Neural-network predictions.

We ran ML-r2SCAN+rVV10 with HSE06 band edges on Fm-3m LaBi(100) on P21/c HfO2(11-1) (remark: this method failed a lab check) and found that its n-type barrier height is 1.27 eV.
We ran ML-r2SCAN+rVV10 with HSE06 band edges on the HfN(100)/KI(100) interface (remark: this method failed a lab check) and found that its n-type barrier height is 0.28 eV.